To the reader: each result here is what a machine-learned model estimates the named functional would give, not a calculation or measurement. Some random noise has been added.

The predicted pairing energy (> 0 is attractive) for neutral pair from neutral constituents for the Ag–Sc complex (Agᵢ–Scᵢ) in silicon, using ML-HSE06, is about 0.7 eV.
If you need the binding energy Eb for neutral defects (isolated defects minus complex) for the complex formed by a substitutional Mg atom and a substitutional Ni atom in diamond cubic Si, ML-HSE06 gives 1.15 eV.
The ML-HSE06 value of the E<sub>bind</sub> for neutral pair from neutral constituents (positive means attraction) for a F–Co defect pair (F<sub>i</sub>–Co<sub>In</sub>) in CuAu-type InGaAs<sub>2</sub> (an ordered alloy) is 0.67 eV.
With the ML-HSE06 functional, the total neutral-cluster binding energy for a vacant site bordered by two Sn and one Se in substitutional positions in germanium works out to 3.35 eV.
In ML-r2SCAN, the relaxed interfacial work of separation associated with Hf(0001) deposited over 0.42 ML of F on Fe2P-type Pd2Si(11-21) (remark: not checked against measurements) is 1.8 J m⁻².
[ML-r2SCAN+rVV10] The work of separation after relaxation for Sn(100) deposited over 10.9 atoms/nm² of H on rock salt-type NbC(001) (remark: this method has passed no lab check, and failed one on pairs that react) is about 0.9 J m⁻².
If you need the association energy for neutral defects (positive if bound) for a Zn vacancy adjacent to interstitial N in cubic zinc monosulfide, ML-HSE06 gives about 2.36 eV.
The ML-r2SCAN number for the dopant segregation energy of a single Zr interstitial at the interface between Pd2Si and SiGe(110) (remark: an idealized interface) is -2.4 eV.
In the ML-r2SCAN+rVV10 description of an interface holding 8.9 atoms of S per square nanometre between Rh(001) and HfO2(100) (polar orthorhombic hafnia type) (remark: this method failed a lab check: a work of adhesion's change between two substrates), the film-substrate work of separation (including relaxation, with the impurity remaining on the surface where it is more stable) is about 0.5 J m⁻².
For a phosphorus–chlorine defect pair (P(N)–Cl(N)) in hexagonal boron nitride, ML-HSE06 gives the association energy for neutral defects (positive if bound) as about 2.0 eV.
ML-HSE06 predicts the Eb (neutral pair from neutral constituents, positive = bound) for the gold–sulfur complex (Au_Al–S_i) in wurtzite AlN (P6_3mc) to be 3.1 eV.
We consider substitutional P at the Hf5Ge3/Si(111) interface (remark: an idealized interface), for which the ML-r2SCAN segregation energy is -0.91 eV.
